{"compound": "I4/mmm Mn3Ga(112)/Fm-3m TaN(100) stack", "method": "ML-r2SCAN+rVV10", "remark": "this method failed a lab check", "interface separation energy [J m⁻²]": 2.51}
{"compound": "crystalline Os3Ru on amorphous Al2O3", "method": "ML-r²SCAN", "remark": "a learned potential made the glass", "unrelaxed work of separation [J m⁻²]": 1.38}
{"compound": "CoNiKF6", "space_group": "P312", "method": "ML-r2SCAN+U", "effective mass of a hole (m*_h) [mₑ]": 34}
{"compound": "GaN–In0.1875Al0.1875Ga0.625N heterointerface, pseudomorphic on In0.375Ga0.625N(0001)", "method": "ML-HSE06+SOC", "remark": "this method failed a lab check", "valence band offset E_v(GaN) − E_v(In0.1875Al0.1875Ga0.625N) [eV]": 0.08}
{"compound": "ordered Mg0.25Zn0.75Te", "space_group": "Pmn21", "method": "ML-r²SCAN", "formation energy per atom [eV per atom]": -0.68}
{"compound": "a-SiO2/thorium oxide/a-HfO2 heterostructure", "method": "ML-r²SCAN", "remark": "a learned potential made the glass; this method failed a lab check; the HfO2 is largely crystalline", "threshold voltage shift ΔV_th [V]": -0.413}
{"compound": "Pm-3m SrTl(110) on top of P-43m Cu3TaTe4(100)", "method": "ML-r2SCAN+rVV10 with HSE06 band edges", "remark": "this method failed a lab check", "n-type SBH [eV]": 0.41}
{"compound": "I4/mmm Sr2ZnN2(110)/P63/mmc MoSe2(0001) heterointerface", "method": "ML-r2SCAN+rVV10 with HSE06 band edges", "valence band offset E_v(Sr2ZnN2) − E_v(MoSe2) [eV]": 0.54}